Neural-network predictions:

With ML-r2SCAN+rVV10, we obtain for a Cs2ZrCl6(110) [Fm-3m]/Si2As2O(110) [Cmc21] stack (remark: this method failed a lab check) a W_sep of 0.26 J m⁻².

With ML-r2SCAN meta-GGA, we obtain for the (211) facet of Ni2Pt2H (nickel platinum hydride) (space group P4/mmm, no. 123) a hydrogen adsorption energy calculated with the r²SCAN functional of -0.54 eV.

With ML-r2SCAN+rVV10, we obtain for Ta(110) on B-ended ZrB2(0001) (aluminium diboride structure) (remark: this method failed a lab check) a W_sep of 6.59 J m⁻².

With ML-r2SCAN meta-GGA, we obtain for an intermetallic Zn4NiFe(110) slab (space group P4/mmm, no. 123) a ΔE_ads(H2O) at the r²SCAN level of -0.38 eV.

Calculations on F-43m ZnSe(100) on Fm-3m ZrO2(111) with ML-r2SCAN+rVV10 with HSE06 band edges yield a barrier height for holes going from the film to the substrate of 2.82 eV.

With ML-r2SCAN+rVV10, we obtain for MgPtCl6 (magnesium platinum chloride) (space group P-31c, no. 163) (remark: without LO-TO splitting) a highest-frequency Γ mode without LO–TO splitting of 381 cm⁻¹.

With ML-r2SCAN with HSE06's shift, we obtain for non-crystalline Zr33.6B8.4O14.5N43.5 (remark: a learned potential made the glass; this method failed a lab check) an estimated optical gap E_opt from Tauc extrapolation of 2.82 eV.

With ML-r2SCAN meta-GGA, we obtain for Ca4Cu3Ga (space group Pmm2) an estimated energy band gap of 0.00 eV.

Calculations on In0.375Ga0.625As/In0.5Ga0.5As0.875P0.125 on GaAs(001) with ML-HSE06+SOC (remark: this method failed a lab check) yield a barrier height for holes going from the first layer to the second layer of 0.04 eV.

With ML-r2SCAN meta-GGA, we obtain for V3PdC (vanadium palladium carbide) (space group C2/m, no. 12) an electron-phonon resistivity at 300 K of 99 micro-ohm cm.

With ML-r2SCAN+rVV10, we obtain for the (0001) facet of ScInSe2 (scandium indium selenide) (space group R-3m, no. 166) a surface energy γ of 0.24 J m⁻².

With ML-r2SCAN meta-GGA, we obtain for Sr3Ca4Cu5Ge5 (strontium calcium copper germanide) (space group P21/m, no. 11) a shear elastic modulus of 28.6 GPa.

With ML-r2SCAN+rVV10, we obtain for Al2SeS2 (space group C2/m) a conduction-band effective mass of 0.51 m₀.

Calculations on Sn3RuS4 (tin ruthenium sulfide) (space group P63mc, no. 186) with ML-r2SCAN+rVV10 (remark: without LO-TO splitting) yield a highest-frequency Γ mode without LO–TO splitting of 354 cm⁻¹.

With ML-r2SCAN meta-GGA, we obtain for Y3Cu4B3Pd2 (space group P6222) a direction-averaged coefficient of linear thermal expansion (CLTE) at 300 K of 11.4 ×10⁻⁶ K⁻¹.

With ML-r2SCAN+rVV10, we obtain for non-crystalline Si27.4Mg12.9O43.6N16.1 (remark: a learned potential made the glass) a mass density ρm of 2.76 g/cm3.

Calculations on CsPbBr2Cl (space group P3m1, no. 156) with ML-r2SCAN+rVV10 yield a hole eff. mass of 0.40 m₀.

With ML-r2SCAN with HSE06's shift, we obtain for non-crystalline Zr19Hf11.5Al5.4O54.5N9.6 (remark: a learned potential made the glass; this method failed a lab check) an estimated optical gap E_opt from Tauc extrapolation of 3.96 eV.

With ML-r2SCAN meta-GGA, we obtain for Ta2AlVPd2Au7 (space group P-1, no. 2) a bare plasma frequency ωpl of 2.89 eV.

With ML-r2SCAN with HSE06 band edges, we obtain for Nb3Ir/c-BN(001) (remark: this method failed a lab check) a φBn of 3.46 eV.

Calculations on an In4B4Se3S9(02-21) slab (space group R3m, no. 160) with ML-r2SCAN+rVV10 yield an ionisation energy of 5.85 eV.

With ML-r2SCAN+rVV10, we obtain for the (10-14) surface of Cs3NaNp3S8 (space group R-3m) an ionisation energy of 4.10 eV.

Calculations on MoH5C9O3F3 (space group P1, no. 1) with ML-r2SCAN+rVV10 yield a formation energy from the elements of -0.61 eV/atom.

With an ML model of the study of a defect (r2SCAN, against HSE06's band edges), we obtain for H at an interstitial site in Ag3Sn2Au3P6 (silver tin gold phosphide) (space group P41, no. 76) (remark: further charges may be stable) a defect formation energy for a midgap Fermi level, minimized over the allowed atomic chemical potentials of 1.27 eV.

With ML-r2SCAN+rVV10, we obtain for Pnma Sb2S3(100) on Fm-3m TiN(100) (remark: this method failed a lab check) a W_sep of 0.69 J m⁻².

Calculations on AgIn4GaSe8 (silver indium gallium selenide) (space group P-42m, no. 111) with ML-r2SCAN+rVV10 (remark: without LO-TO splitting) yield a highest-frequency Γ mode without LO–TO splitting of 255 cm⁻¹.

With ML-r2SCAN meta-GGA, we obtain for an intermetallic MoAu(113) slab (space group P4/mmm, no. 123) a vacuum work function of 4.55 eV.

With ML-r2SCAN with HSE06 band edges, we obtain for a F dopant on an O site in Ca2ScSbO6 (space group I4/m, no. 87) (remark: further charges may be stable) a transition level ε(+/0) measured from the VBM of 4.58 eV.

Calculations on P3121 GeO2(10-11) on F-43m GaAs(110) with ML-r2SCAN+rVV10 with HSE06 band edges yield a barrier height for holes going from the film to the substrate of -3.51 eV.

With ML-r2SCAN meta-GGA, we obtain for a neutral O vacancy in Zn6GeO4(SO4) (space group I41/amd, no. 141) (O-rich) an E_f of 3.48 eV.

Calculations on amorphous Te29Mn34Se37 with ML-HSE06 hybrid DFT (remark: a learned potential made the glass) yield an estimated E_gap (excl. tail states) of 1.91 eV.

With ML-r2SCAN+U, we obtain for BaCr2O4 (barium chromium oxide) (space group Pmmn, no. 59) an estimated energy band gap of 2.85 eV.